At the ML-r²SCAN level, TbCoGe5 (P4/mmm) shows a least unscreened plasma energy over polarisations of 3.73 eV. According to ML-r2SCAN+rVV10, Sr3Zn4In4 (Immm) has a net moment of 0.000 μB per atom. According to ML-r2SCAN shifted to the HSE06 gap, Ca2TiSe4 (R-3) has an efficiency of an ideal solar cell 0.5 μm thick by direct absorption of 8.8 %. At the ML-HSE06 level, SrIn4O7 (C2/c) shows a birefringence of 0.047. At the ML-r²SCAN level, RbAuP2S7 (C2/c) shows a r2SCAN gap without the coupling of 1.48 eV. At the ML-r2SCAN+rVV10 level, Ni3In2Bi5 (P-1) shows a unscreened plasma energy of free electrons of 3.52 eV. At the ML-HSE06 level, BaZn2O3 (Pna21) shows a reflectance below the gap of 0.100. At the ML-r²SCAN level, Mo6C5 (P63/mmc) shows a size of the spin polarisation at Fermi level of 2.6 %. At the ML-r2SCAN+rVV10 level, GeSbBS4 (P2_1) shows an elastic constant (C13) of 9 GPa. At the ML-r²SCAN level, Ba2CoWO6 (P2_1/c) shows an estimated least direct gap with spin-orbit coupling of 1.79 eV. According to ML-HSE06, Cu2MoO5 (I4_1/a) has a magnetisation of 0.000 T. At the ML-r2SCAN+U level, NbVO4 (Cmmm) shows a magnon bandwidth of 48 meV. At the ML-r2SCAN+U level, ZnCrF5 (C2/c) shows an isochoric specific heat at 298 K of 0.670 J/(g K). At the ML-r²SCAN level, C15H14N2OS2 (P-1) (at 300 kelvin) shows a lattice thermal conductivity (c) of 1.63 W/(m K). At the ML-r2SCAN+U level, Cs2RbY3W6O24 (Pnma) shows a hole density of states mass of 8.4 m_e. At the ML-HSE06 level, Ba3PO2N2H (P2_1/c) shows a refractive index of 1.98.